ML estimates for real and hypothetical materials (not calculations).

Q: What does ML-r²SCAN give for a neutral oxygen monovacancy (VO) in Cu2SiO4 in Pnma (in the oxygen-rich limit)?
A: The ΔM_tot is 0.02 μB.

Q: What does ML-r²SCAN give for Cu2BaSi2 in Pmma?
A: The elastic constant C44 is 35.2 GPa.

Q: What does ML-r2SCAN+rVV10 give for WSi2(110) covered by Ni(111), fit 2?
A: The work function difference (Ni minus WSi2) is 0.74 eV.

Q: What does ML-r²SCAN give for MoHf6Ge (001) in I4/mmm?
A: The mean tensile surface stress (τ_11 + τ_22)/2 is 1.78 N/m.

Q: What does ML-r²SCAN give for a-CaFeAlSi (atomic ratio Ca:Fe:Al:Si = 63:25:4:8) (remark: a learned potential made the glass)?
A: The ⟨CN⟩ is 11.8.

Q: What does ML-r2SCAN+rVV10 give for PbMnHfN2Cl8 in R-3m?
A: The m_e* in the ab plane is 7.2 m₀.

Task: estimate the ML-r2SCAN+rVV10 result for Bi2AlLi3 in Ibam.
Answer: E_ZPE 31.9 meV per atom

Q: What does ML-r²SCAN give for Zn2Y8S in C2/c?
A: The optical reflectivity R at 650 nm is 54.0 %.

Task: estimate the ML-r²SCAN result for CeOS in R-3m.
Answer: gap to the next-higher conduction band in the same spin channel 0.00 eV

Task: estimate the ML-r2SCAN+rVV10 result for RuScCl6 in C2/c.
Answer: splitting between the top valence band and the next same-spin band 0.023 eV

Task: estimate the ML-r²SCAN result for Nb3Sb4 in C2/m.
Answer: shear-wave speed c_s 2.81 km/s

Task: estimate the ML-r²SCAN result for Ba4NaSiS4 in I-4.
Answer: largest thickness-shear coupling k² 1.7 %